Mg₀.₅₅Na₀.₂₇Ba₀.₁P₀.₀₈O₀.₉₉ glass was studied in ML-r2SCAN with HSE06's shift (remark: a learned potential made the glass; this method failed a lab check), where its predicted Tauc band gap equals 4.3 eV.
amorphous Al0.8Dy0.2O1.5 on 4H-SiC was studied in ML-r2SCAN with hybrid band edges (remark: a learned potential made the glass; this method failed a lab check; 4f levels left out), where its conduction band discontinuity (Al₀.₈Dy₀.₂O₁.₅ relative to 4H-SiC) equals 0.9 eV.
Within ML-r2SCAN+rVV10, TaTlCs₂S₄ (C2/m, no. 12) is found to have a predicted band-gap energy of 2.8 eV.
A neutral missing manganese atom in Rh₄FeMnS₈ (F4̄3m, no. 216) (in the manganese-rich limit) was studied in ML-r2SCAN, where its defect formation energy equals 2.5 eV.
The (101̄1) facet of RuO (P6̄2m, no. 189) was studied in ML-r2SCAN, where its Ead of H using r²SCAN equals -0.8 eV.
Within ML-r2SCAN with HSE06 band edges, AlGaN₂(0001̄) with a Pd₂B overlayer (remark: this method failed a lab check) is found to have an n-SBH of 2.0 eV.
The dilute limit of Cu doping in bcc Co was studied in ML-r2SCAN, where its impurity solution energy relative to its pure element equals 0.5 eV.
Within ML-r2SCAN+rVV10 with HSE06 band edges, Au(001) bonded to ScPO₄(100) is found to have an n-SBH of 2.5 eV.
ZrIn2Sn3O11 (C2/m) was studied in ML-HSE06, where its optical dielectric constant equals 3.9.
Within ML-r2SCAN, Pt₄La₃Si₄ (Immm, no. 71) is found to have an unscreened plasma frequency of 3.6 eV.
Within ML-r2SCAN+rVV10 with HSE06 band edges, fcc Pd(100) on a cubic C(111) substrate (remark: this method failed a lab check) is found to have an n-SBH of 4.3 eV.
Within ML-r2SCAN+U, TiZn₂O₄ (C2/c, no. 15) is found to have a CBM effective mass of 1.8 m₀.